compound; space group; case; functional; remark; result
Tl3GeSe3; P-1; (1-11) slab; ML-r2SCAN+rVV10; -; surface energy 0.27 J/m2
amorphous Si0.73B0.27O1.156N0.472; -; -; ML-r2SCAN+rVV10; a learned potential made the glass; Young's modulus 91 GPa
Sr3In2P4; Pnnm; Sn_In, defect formation energy minimized over growth conditions; ML-r2SCAN+rVV10 with HSE06 band edges; further charges may be stable; formation energy with Fermi level in mid gap 0.24 eV
Sc4Ti2Se5O5; Cmcm; (011) slab; ML-RPBE; -; adsorption energy of H by RPBE 0.16 eV